Estimates, from a fitted model

compound | ML-estimated band gap [eV]
In3P2N = 0.79
orthorhombic BaKAsS4 (Pnma, orthorhombic) = 2.90
Ta2La2ClO9 = 4.09
Cs2.1NbAg4.9S6 = 2.09
monoclinic Na2ZnGe2Te0.12S5.88 (Cc, monoclinic) = 2.92
orthorhombic TbCsS2O8 (Pnna, orthorhombic) = 7.41
BaRbI3 = 4.90
WFeSmO6 = 2.09
trigonal Be0.95Cu0.05F2 (P3121, trigonal) = 5.66
Cu1.92O0.9N0.1782P0.0018 = 2.35
orthorhombic CuLaCsS3 (Cmcm, orthorhombic) = 2.17
CsPb0.17Sn0.83I3 = 1.28
Mg2GeTe4 = 0.89
CsMn5Te2BrO10 = 2.70
Hf0.89Ti1.11O4 = 3.51
ZnCa7O8 = 5.95
Li1.9Cs0.1SiMoO6 = 3.47
GdSn2Se4 = 0.71
Zn0.3Cd0.7Te = 1.70
Co2Na7Se6 = 1.63
Mg2Al2S0.6Se2.4Te2 = 2.96
AgAlNd2S5 = 2.32
Rb2SeI6 = 1.27
K6Cu0.8Sr0.2Te2O10 = 2.42
LaLuS3 = 2.27
CrFeAsF6 = 2.67
CsAlS2 = 4.70
Sb2Te3O11 = 3.89
AgLuSrSe3 = 2.16
Bi2Se1.64Te1.36 = 0.25
Ta4Li2O11 = 4.31
Te3O7 = 3.09